Estimated by a model fitted to DFT

InGaO₃(101̄0) with a CuAu(110) overlayer by surrogate r2SCAN+rVV10 (remark: this method failed a lab check: work of separation) → work of separation (WoS) 1.28 J/m²
IrAs₃(110) with a Mo₅Si₃(110) overlayer by surrogate r2SCAN+rVV10 (remark: this method failed a lab check: work of separation) → work of separation (WoS) 3.12 J/m²
Ba₃P₂O₈(0001) with a MoSe₂(0001) overlayer by surrogate r2SCAN+rVV10 → work of separation (WoS) 0.3 J/m²
InGaN₂(010) [wurtzite (10-10)] with an Ag₂ZnSiO₄(010) overlayer by surrogate r2SCAN+rVV10 → work of separation (WoS) 2.41 J/m²
CoSi₂(110) with a Cr₃Si(100) overlayer by surrogate r2SCAN+rVV10 → work of separation (WoS) 3.91 J/m²
HoHg(110) with a LaNi₂(110) overlayer by surrogate r2SCAN+rVV10 → work of separation (WoS) 2.58 J/m²
Ni(001) coating on B-terminated VB₂(0001) (aluminium diboride structure) by surrogate r2SCAN+rVV10 (remark: this method has passed no lab check, and failed one on pairs that react) → interfacial cleavage energy 5.17 J/m²
PtTe(0001) with a ZrTe₅(010) overlayer by surrogate r2SCAN+rVV10 → work of separation (WoS) 0.3 J/m²
P-3m1 SiTe2(0001) on Fddd TiGe2(010) by surrogate r2SCAN+rVV10 → work of separation (WoS) 1.07 J/m²
Hf₅Ge₃(101̄0) with a TaN(101̄1) [P6̄m2] overlayer by surrogate r2SCAN+rVV10 → work of separation (WoS) 3.73 J/m²
Pt(001) coating on Ta₂C(011̄2) (anti-CdI2 structure) by surrogate r2SCAN+rVV10 (remark: this method has passed no lab check, and failed one on pairs that react) → interfacial cleavage energy 5.31 J/m²
Pnma PtSi(100) on P6/mmm Li3N(10-10) by surrogate r2SCAN+rVV10 (remark: this method failed a lab check: work of separation) → work of separation (WoS) 2.49 J/m²
Rb₂TeCl₆(110) with an Ag₂F(011̄1) overlayer by surrogate r2SCAN+rVV10 (remark: this method failed a lab check: work of separation) → work of separation (WoS) 0.35 J/m²
LaGa₂(101̄2) with an AuSn(101̄0) overlayer by surrogate r2SCAN+rVV10 → work of separation (WoS) 2.07 J/m²
LaLuO₃(100) with a TaN(101̄0) [P6̄m2] overlayer by surrogate r2SCAN+rVV10 (remark: this method failed a lab check: work of separation) → work of separation (WoS) 1.47 J/m²
Al(001) coating on BaO-terminated BaSnO₃(001) (cubic perovskite structure) by surrogate r2SCAN+rVV10 (remark: this method failed a lab check: a work of adhesion's change between two substrates) → interfacial cleavage energy 1.08 J/m²